Rh2BiSb (Immm) by ML-DFT (r2SCAN) => free-carrier plasma frequency 5.24 eV
NbIr3 (R-3m) by ML-DFT (r2SCAN) => free-carrier plasma frequency 5.35 eV